formula	symmetry	functional	result
rhombohedral La5GaNi8Au4	R3m	ML-DFT (r2SCAN)	⟨ε2^inter⟩ (800–2500 nm) 37.8
orthorhombic ZnLa2O4	Pnma	ML-DFT (r2SCAN)	cV(298 K) 0.363 J/(g K)